formula, space group, system, functional, E_vac − E_VBM [eV]
RuOF2, "Immm, no. 71", "(0 0 1)-oriented surface, from the bulk band edges", ML-HSE06, 7.76